Estimates for ideal, clean interfaces

Within surrogate r²SCAN+rVV10, HfIr3(100) on top of PrCd(110) is found to have a work of separation of 4.13 J/m².

PdHg(110) on top of TlInTe2(110) was studied in surrogate r²SCAN+rVV10 (remark: this method failed a lab check: work of separation), where its work of separation equals 1.04 J/m².

Within surrogate r²SCAN+rVV10, Pm-3m ZrRu(111) on Pnma BaCl2(001) (remark: this method failed a lab check: work of separation) is found to have a work of separation of 1.12 J/m².

Within surrogate r²SCAN+rVV10, SnO2(101) on top of SiSe2(100) is found to have a work of separation of 0.3 J/m².

YCu5(10-10) on top of Ti2AlN(0001) was studied in surrogate r²SCAN+rVV10, where its work of separation equals 3.65 J/m².

Nb5Se4(110) on top of Pt3Si(11-1) was studied in surrogate r²SCAN+rVV10, where its work of separation equals 1.9 J/m².

Within surrogate r²SCAN+rVV10, C2/m ZnV2O6(10-1) on F-43m NdPdBi(110) is found to have a work of separation of 1.52 J/m².

MgAg(110) on top of TeO2(100) was studied in surrogate r²SCAN+rVV10 (remark: this method failed a lab check: work of separation), where its work of separation equals 1.96 J/m².

Within surrogate r²SCAN+rVV10, SrSn(001) on top of Si(110) (remark: this method failed a lab check: work of separation) is found to have a work of separation of 1.53 J/m².

Within surrogate r²SCAN+rVV10, Yb(110) on top of MoSi2(001) is found to have a work of separation of 2.42 J/m².

Sr2NI(0001) on top of Rb2SnCl6(111) was studied in surrogate r²SCAN+rVV10, where its work of separation equals 0.15 J/m².

BaNb4O6(100) on top of AgLaOS(102) was studied in surrogate r²SCAN+rVV10 (remark: this method failed a lab check: work of separation), where its work of separation equals 1.46 J/m².

Within surrogate r²SCAN+rVV10, P42/n Zr3Ge(100) on P4mm BaTiO3(100) (remark: this method failed a lab check: work of separation) is found to have a work of separation of 2.98 J/m².

Within surrogate r²SCAN+rVV10, P63mc GaN(11-20) on Cmce BaSiN2(010) is found to have a work of separation of 0.6 J/m².

I4/mmm ZrAl3(001) on Im-3m K(100) was studied in surrogate r²SCAN+rVV10, where its work of separation equals 0.88 J/m².

CoSn2(101) on top of Y5Si3(10-10) was studied in surrogate r²SCAN+rVV10, where its work of separation equals 2.42 J/m².

the Ce(001)–β-YF3-type YF3(001) interface was studied in surrogate r²SCAN+rVV10 (remark: this method failed a lab check: a work of adhesion's change between two substrates), where its work of separation equals 1.28 J/m².

InSb(111)B on top of Rb2O(111) was studied in surrogate r²SCAN+rVV10, where its work of separation equals 0.96 J/m².

TaNi2(001) on top of InGaZnO4(11-20) was studied in surrogate r²SCAN+rVV10 (remark: this method failed a lab check: work of separation), where its work of separation equals 2.34 J/m².

Fmmm Cs2P3(001) on Fm-3m Tl2PtCl6(100) was studied in surrogate r²SCAN+rVV10, where its work of separation equals 0.92 J/m².

Within surrogate r²SCAN+rVV10, P63/mmc Ti(10-10) on C2/m As2Te3(001) (remark: this method failed a lab check: work of separation) is found to have a work of separation of 3.62 J/m².

Within surrogate r²SCAN+rVV10, P213 PdGa(110) on Pnma NiGe(101) is found to have a work of separation of 2.64 J/m².

Zr3Si(100) on top of CuAu3(100) was studied in surrogate r²SCAN+rVV10, where its work of separation equals 3.73 J/m².

Within surrogate r²SCAN+rVV10, YOF(0001) on top of NaNO3(0001) is found to have a work of separation of 0.33 J/m².

K(110) on top of Cd(10-11) was studied in surrogate r²SCAN+rVV10, where its work of separation equals 0.81 J/m².

Within surrogate r²SCAN+rVV10, the Ta(110)–C40-type NbSi2(0001) interface (remark: this method has passed no lab check, and failed one on pairs that react) is found to have a work of separation of 4.97 J/m².

Within surrogate r²SCAN+rVV10, TiSe(10-10) on top of LaMg3(110) is found to have a work of separation of 1.38 J/m².

Pbcn W2C(010) on Fd-3m LaRh2(111) was studied in surrogate r²SCAN+rVV10, where its work of separation equals 3.75 J/m².

Within surrogate r²SCAN+rVV10, NbIr(101) on top of hexagonal NbN(10-12) is found to have a work of separation of 4.05 J/m².

Within surrogate r²SCAN+rVV10, Y2BiO2(103) on top of Pt2B(0001) is found to have a work of separation of 2.11 J/m².

Within surrogate r²SCAN+rVV10, Pt2Si3(0001) on top of Pd(111) is found to have a work of separation of 4.32 J/m².

P-62m Pd2Si(0001) on P21/c MoO2(010) was studied in surrogate r²SCAN+rVV10, where its work of separation equals 1.42 J/m².